These calculated values have been blurred a little, so none is exact

approximate HSE06 run on polar orthorhombic HfO2, complex of Ti on the Hf site and Y replacing a Hf atom finished: transition level above valence band (-2/-3) = 5.86 eV